Machine-learning estimates, not calculations

| formula | symmetry | case | theory | remark | (2-/4-) thermodynamic transition level above the valence band edge [eV] |
|---|---|---|---|---|---|
| monoclinic HfO2 | P21/c | Y on Hf's site next to interstitial N | estimated DFT-HSE06 | shallow levels aren't counted | 3.91 |